| Formula | Symmetry | Theory | ħω_p [eV] |
|---|---|---|---|
| LuScRh$_{2}$ | No. 225 | ML-r²SCAN | 4.18 |